A fitted model's guesses

formula  symmetry  method  stiffness coefficient c12 [GPa]
Au5Pt  C2/m, monoclinic  ML-DFT-r2SCAN  156
NiInGaO4  P4122, tetragonal  ML-r2SCAN+U and HSE06  111
SrY4Si5O17  P21/m, monoclinic  ML-DFT-r2SCAN  76
Mg3Cr3Te8  R-3m, rhombohedral  ML-r2SCAN+U  40
ZrGaAgPtW8  Pm, monoclinic  ML-DFT-r2SCAN  166
Al2Pd6Rh4O13  Pm, monoclinic  ML-DFT-r2SCAN  132
Sc2Zn3In  Fmmm, orthorhombic  ML-DFT-r2SCAN  46
BaNi2Zn  Cmcm, orthorhombic  ML-DFT-r2SCAN  36
ZrTi2Al2  P4/mbm  ML-DFT-r2SCAN  59
LiAuSb  P4/nmm, tetragonal  ML-DFT-r2SCAN  46
B4OsN2  Cmcm, orthorhombic  ML-DFT-r2SCAN  189
Tl4GeSb2Se  I-42m, tetragonal  ML-r2SCAN+rVV10 and r2SCAN  26
Ca3Pt3In  Cmcm  ML-DFT-r2SCAN  60
Sc5CdSi2  I4/mcm, tetragonal  ML-DFT-r2SCAN  36
Th2Zr2Co3  R-3m, rhombohedral  ML-DFT-r2SCAN  74
Sr2CoScS5  P21  ML-r2SCAN+U  30
Pt2MgGa  P4/mmm, tetragonal  ML-DFT-r2SCAN  125
Ir2HfGa  Immm, orthorhombic  ML-DFT-r2SCAN  192
Ca3Cu2Si3  Cmcm, orthorhombic  ML-DFT-r2SCAN  37
La2Mg3Sc3  Fm-3m, cubic  ML-DFT-r2SCAN  32
SrNb(AlO3)2  P-1, triclinic  ML-DFT-r2SCAN  103
Y3Sc2In4Sn2Ir2  P1  ML-DFT-r2SCAN  63
AsNbO2N2  C2/m  ML-DFT-r2SCAN  80
Sc4PtSnO  Cmcm, orthorhombic  ML-r2SCAN+U  65
PrAlO3 (praseodymium aluminate)  Pnma, orthorhombic  ML-DFT-r2SCAN  128
Ag6BeAs  P4/mmm  ML-DFT-r2SCAN  81
HfZr2Fe2PdAl3  Amm2, orthorhombic  ML-DFT-r2SCAN  113
ScRh4AuIn2  P4/mmm, tetragonal  ML-DFT-r2SCAN  102
HfTiMgN  P4/mmm, tetragonal  ML-DFT-r2SCAN  75
Bi2Te3Se6  R-3m, rhombohedral  ML-r2SCAN+rVV10  26
VW4Si3  Immm, orthorhombic  ML-DFT-r2SCAN  191
Sr4La5C18  P4/mmm, tetragonal  ML-DFT-r2SCAN  44